Predictions of a model fitted to DFT for possibly hypothetical materials (not calculations):

- (013) Ba6La2Al4O15 surface (P2/c, No. 13): ML-r²SCAN E_surf 1.04 J/m2
- LiTaF6 (lithium hexafluorotantalate) (R-3, No. 148), interstitial fluorine: ML-HSE06 (remark: further charges may be stable) donor level (0/+1) above E_v 1.31 eV
- AgZn3Ge3 (P63/m): ML-r²SCAN heat of formation 0.19 eV per atom
- CaCrF4 (I4/mcm, No. 140): ML-r2SCAN+U electron band mass 2.77 m₀
- Ba16Zr3Ti12ReO48 (R3m): ML-r²SCAN bulk modulus B_0 140 GPa
- YRh3Ge2 (Imma, No. 74): ML-r²SCAN bulk modulus B_0 171 GPa
- BaCrF5 (C2/c), neutral Ba vacancy, Ba-rich: ML-r2SCAN+U E_form 11.13 eV
- amorphous Mn oxide: ML-r²SCAN (remark: a learned potential made the glass) DC dielectric constant 12.9
- a-Al0.6Nd0.4O1.5 on a GaN substrate: ML-r2SCAN with hybrid band edges (remark: a learned potential made the glass; this method failed a lab check; 4f levels left out) conduction band offset (insulator relative to the semiconductor) 2.05 eV
- Ti3Nb2CN4 (C2/m, No. 12): ML-PBEsol G-modulus 190 GPa
- W (110) bonded to SrO (110) (rock salt type): ML-r2SCAN+rVV10 with HSE06 band edges E_c − E_F at the interface 0.79 eV
- NbSe2/1L-WS2 contact: ML-r2SCAN+rVV10 unrelaxed work of adhesion 0.30 J/m2
- Al4GeO7 (Cmcm, No. 63): ML-r2SCAN+U electron band mass 0.80 m₀
- (20-21) Ti4RuGe surface (P-3m1, No. 164): ML-r²SCAN E_vac − E_F 3.67 eV
- non-crystalline (In2O3)0.67(Al2O3)0.2(Ga2O3)0.13: ML-r2SCAN+rVV10 (remark: a learned potential made the glass) E_form -2.09 eV per atom
- CrMo2TeO12 (P1, No. 1): ML-r²SCAN electron band mass 6.1 m₀
- NiSnF6 (P21/c): ML-HSE06 estimated E_gap 5.31 eV
- monolayer PtTe2 on Sn(100): ML-r2SCAN+rVV10 unrelaxed work of adhesion 0.53 J/m2
- non-crystalline Ga8Ge16Sb17Te59 (at.%): ML-r2SCAN+D3 (remark: a learned potential made the glass) E_form -0.03 eV per atom
- cubic SrTe (100)/monoclinic BiVO4 (010): ML-r2SCAN+rVV10 with HSE06 band edges valence band step from the substrate to the film 2.50 eV
- ordered TiGe1.5Si0.5 (Pmma, No. 51): ML-r²SCAN (remark: without LO-TO splitting) highest phonon wavenumber at q = 0 (without LO–TO splitting) 349 cm⁻¹
- Zn3VS4 (P-43m, No. 215): ML-r²SCAN direction-averaged phonon thermal conductivity of the isotopically pure crystal at 300 K from the Boltzmann transport equation with r2SCAN 14.8 W m⁻¹ K⁻¹
- Cu3Al2AsSe6 (C2, No. 5): ML-r2SCAN+rVV10 direction-averaged phonon thermal conductivity of the isotopically pure crystal at 300 K from the Boltzmann transport equation with r2SCAN 4.2 W m⁻¹ K⁻¹
- KLi2TaSe4 (Ama2, No. 40): ML-r2SCAN+rVV10 electron band mass 1.67 m₀